Estimates, from a fitted model

# ML-estimated band gap [eV]; ML-estimated heat of formation [eV per atom]
C10Rb2Rh: 2.76, 0.11
AgSe0.2S0.8F5: 4.53, -1.60
Ag2SrTe2: 1.57, -0.83
Sn0.85Al0.15O2: 4.11, -2.12
Al2BeS4: 4.25, -1.34
CdSb2Si: 0.99, -0.03
Cr4O3 (Pnnm, no. 58): 1.37, -1.59
SnH5CN2O3: 4.16, -0.78
NaCl0.83N0.17O3: 6.23, -0.77
Cl5LaO10Zn: 4.14, -0.69
Ag3Gd6O18Y2Yb3: 3.44, -3.28
Nb0.8Ta1.2S3O14: 3.71, -1.98
Na2Hg2.1Pb0.9Se4: 1.41, -0.62
Bi3O30V6Yb7: 3.25, -2.90
CsTi1.05W0.95O6: 3.17, -2.65
AsKSe4Sn: 1.65, -0.57
Cd0.003Ga0.997As: 1.42, -0.41
Cs0.04K1.96PdC2: 2.62, -0.04
CsReB2O6: 1.99, -2.23
LaO8Se2V: 2.79, -2.02
BaLiO9P3: 7.88, -2.76
Rb0.1Ga4.386Cu0.901Se8.613: 1.77, -0.70
Cl5KSn2: 3.86, -1.40
VGa0.2In0.8W2O8: 1.36, -2.18